# Surrogate-model predictions for possibly hypothetical materials (not simulated directly)

Calculations on Ni3Ga2Zn22La7 (Immm) with ML-r²SCAN yield a modulus of rigidity (G) of 31.6 GPa.
With ML-HSE, we obtain for the (010) BaGeN2 surface (P21/c) (from the bulk band edges) an ionization energy of 3.67 eV.